Learned estimates of DFT results for real and hypothetical materials

Q: What does ML-hybrid DFT (HSE06) give for Cs₂CdGeO₄ (Pca2₁, #29)?
A: The predicted band gap is 4.15 eV.

Task: estimate the ML-hybrid DFT (HSE06) result for BiWO4F (P21/c).
Answer: predicted band gap 4.33 eV

Q: What does ML-hybrid DFT (HSE06) give for LiGaP4O12 (P-421m)?
A: The predicted band gap is 7.27 eV.

Q: What does ML-G0W0 with spin-orbit coupling give for Na₂Ca₁₅Nb₂Zn₆O₂₇ (C2, #5)?
A: The predicted band gap is 5.03 eV.